| crystal | symmetry | theory | incompressibility [GPa] |
|---|---|---|---|
| LaS2 | No. 129 | ML-r2SCAN+rVV10 | 83 |
| Sr2Ni3AgSb4 | P-4m2 | ML-DFT (r2SCAN) | 78 |
| PdNi4Sc | No. 216 | ML-DFT (r2SCAN) | 180 |
| Be2Si2SbAs3 | No. 51 | ML-DFT (r2SCAN) | 78 |